Surrogate-model predictions

formula  method  remark  result
TbVO₄(100) grown on t-HfO₂(101)  surrogate r²SCAN+rVV10  -  interface separation energy 1.42 J/m2
MgCu₂(110) grown on trigonal SiO₂(101̄0)  surrogate r²SCAN+rVV10  this method failed a lab check: work of separation  interface separation energy 2.49 J/m2
WP₂(010) grown on CoB(001)  surrogate r²SCAN+rVV10  -  interface separation energy 3.85 J/m2
MgB₂(0001) grown on SnO(001)  surrogate r²SCAN+rVV10  this method failed a lab check: work of separation  interface separation energy 1.52 J/m2
I4/mcm Ta5Ge3(101) on Fm-3m Cu(110)  surrogate r²SCAN+rVV10  -  interface separation energy 3.23 J/m2
CuZn(110) on BaO(001)  surrogate r²SCAN+rVV10  this method failed a lab check: a work of adhesion's change between two substrates  work of interfacial separation per unit area 0.86 J/m2
TaMoN(001) grown on SrS(100)  surrogate r²SCAN+rVV10  this method failed a lab check: work of separation  interface separation energy 0.87 J/m2
YbIn(100) grown on SrSb₂O₆(101̄2)  surrogate r²SCAN+rVV10  this method failed a lab check: work of separation  interface separation energy 2.69 J/m2
Ir₃Si(101) grown on Li₂AgSb(110)  surrogate r²SCAN+rVV10  this method failed a lab check: work of separation  interface separation energy 2.4 J/m2
ScSb(100) grown on Ag₂ZnSnS₄(110)  surrogate r²SCAN+rVV10  this method failed a lab check: work of separation  interface separation energy 0.73 J/m2
CaGa₄O₇(110) grown on CaF₂(110)  surrogate r²SCAN+rVV10  -  interface separation energy 1.33 J/m2
IrO₂(110) grown on K₂PtCl₄(001)  surrogate r²SCAN+rVV10  this method failed a lab check: work of separation  interface separation energy 0.4 J/m2
Cs₂O(0001) grown on RhF₃(0001)  surrogate r²SCAN+rVV10  -  interface separation energy 1.43 J/m2
Pnma NaMgF3(001) on Fd-3m La2Zr2O7(110)  surrogate r²SCAN+rVV10  -  interface separation energy 0.62 J/m2
Ce(001) on NaTaO3(010) (orthorhombic perovskite structure)  surrogate r²SCAN+rVV10  this method failed a lab check: a work of adhesion's change between two substrates  work of interfacial separation per unit area 1.13 J/m2
Fdd2 Ag2O3(110) on R-3m KLaS2(0001)  surrogate r²SCAN+rVV10  -  interface separation energy 0.84 J/m2